Output of a DFT surrogate for known or invented materials (not simulated directly)

[ML-PBEsol] tetragonal CHfNZr in P4/mmm, #123: shear modulus = 198 GPa
[ML-r2SCAN+rVV10] orthorhombic AsNNi2Sr in Cmcm, #63, (150) face: work function φ = 3.5 eV
[ML-r2SCAN] Hf5ZrN4 in Pmmm, (112) surface: surface formation energy = 2.0 J m⁻²
[ML-r2SCAN, quasi-harmonic to first order] monoclinic Ce3Mn4Si4 in Pm, #6: r²SCAN orientation-averaged coefficient of linear thermal expansion at 300 K = 12 ×10⁻⁶ K⁻¹